Estimated by a model fitted to DFT

{"formula": "beta-Ga2O3", "case": "single Li atom replacing Ga with one Nb atom in place of a host Ga atom as its nearest neighbour", "xc": "ML-predicted HSE06", "defect-pair binding energy for Li_Ga(0) + Nb_Ga(+2) → Li_Ga–Nb_Ga(+2) [eV]": 0.64}
{"formula": "InGaZnO4", "sg": "P2/m", "case": "Sn on the In site paired with Zr substituting for Zn, an ordered alloy", "xc": "ML-predicted HSE06", "binding energy, neutral complex from neutral partners [eV]": -0.51}